# Surrogate-model predictions (not simulated directly)

When LaSc0.25In0.75O3/La0.5Y0.5Al0.5Lu0.5O3 on NaTaO3(001) is calculated with an ML model of a dielectric-dependent hybrid + spin-orbit coupling (remark: this method failed a lab check), the barrier height for electrons going from the first layer to the second layer is 1.18 eV. When lanthanum yttrium oxide/CaHf0.25Ti0.75O3, (001) orientation, at the in-plane lattice constant of SrTiO3 is calculated with an ML model of a dielectric-dependent hybrid + spin-orbit coupling (remark: this method failed a lab check), the barrier height for electrons going from the first layer to the second layer is -3.00 eV.